For In₀.₆Ga₀.₄P: ML-estimated electronic dielectric constant ≈ 9.2

ML-estimated band gap (Gd2SiBi2O8): 4.09 electronvolts

Assume the ML-estimated formation energy of MoBi₁₄O₂₄ is -1.30 eV per atom.

props['CsTiBi']['ML-estimated room-temperature thermal conductivity'] = '1.50 W/mK'